Machine-learning estimates, not calculations

When a nearest-neighbor pair of interstitial O and a Sr_Zr substitution in monoclinic ZrO2 is calculated with surrogate HSE06 (remark: shallow levels aren't counted), the E_C − ε(+1/0) is 4.39 eV.

We ran ML-predicted HSE06 on the Si_Sn-V_O pair in cassiterite (SnO2) (remark: shallow levels aren't counted) and found that its +1/0 thermodynamic level below the CBM is 0.04 eV.

We ran ML-predicted HSE06 on beryllium on the indium site paired with magnesium at a zinc site in InGaZnO4 [P2/m] (an ordered alloy) (remark: shallow levels aren't counted) and found that its transition level below conduction band (0/-1) is 2.19 eV.

When Te on O's site next to interstitial C in θ-Al2O3 is calculated with estimated HSE06 (remark: shallow levels aren't counted), the distance of the +1/0 level below the conduction band is 3.31 eV.

When Mn at a site normally held by Zn directly beside one Nb atom in place of a host Zn atom in wurtzite ZnO [P63mc] is calculated with ML-estimated HSE06 (remark: shallow levels aren't counted), the transition level below conduction band (+3/+2) is 1.11 eV.

We ran ML-predicted HSE06 on N on the O sublattice directly beside one Si atom in place of a host Be atom in wurtzite BeO [P63mc] (remark: shallow levels aren't counted) and found that its E_C − ε(+2/+1) is 9.27 eV.

We ran surrogate HSE06 on a pair made of a vanadium interstitial and a S-for-O substitution in baddeleyite-type HfO2 (remark: shallow levels aren't counted) and found that its (2+/+) thermodynamic transition level below the conduction band edge is 2.58 eV.

We ran ML-HSE06 on a single Ga atom replacing S as a nearest neighbour of the Re-on-W substitution in tungstenite (WS2) [P63/mmc] (remark: shallow levels aren't counted) and found that its distance of the 0/-1 level below the conduction band is 0.61 eV.

When Ga on Al's site next to Mn on Al's site in wurtzite AlN [P63mc] is calculated with estimated HSE06 (remark: shallow levels aren't counted), the +2/+1 level below the conduction band minimum is 4.92 eV.

We ran estimated HSE06 on Ti on the La site paired with a Mn atom at an interstitial site in rhombohedral LaAlO3 [R-3c] (remark: shallow levels aren't counted) and found that its energy of the +1/0 transition below the conduction band bottom is 1.62 eV.

When C on P's site next to interstitial Mn in 3C-GaP is calculated with surrogate HSE06 (remark: shallow levels aren't counted), the CBM-referenced depth of ε(+1/0) is 1.32 eV.

We ran ML-HSE06 on C at an interstitial site with the Na_i defect as its nearest neighbour in Si-I (remark: shallow levels aren't counted) and found that its +1/0 thermodynamic level below the CBM is 0.55 eV.

We ran ML-predicted HSE06 on the Cl_N-Zn_B complex in h-BN (remark: shallow levels aren't counted) and found that its energy of the +1/0 transition below the conduction band bottom is 0.85 eV.

When an interstitial C atom with a single Ge atom replacing C as its nearest neighbour in 4H-SiC [P63mc] is calculated with ML-predicted HSE06 (remark: shallow levels aren't counted), the energy of the 0/-1 transition below the conduction band bottom is 0.48 eV.

We ran surrogate HSE06 on interstitial Co next to interstitial Co in cubic diamond (C) (remark: shallow levels aren't counted) and found that its transition level below conduction band (+2/+1) is 3.04 eV.

We ran ML-predicted HSE06 on F substituting for P directly beside the P monovacancy in zinc-blende InP (remark: shallow levels aren't counted) and found that its distance of the +2/+1 level below the conduction band is 0.86 eV.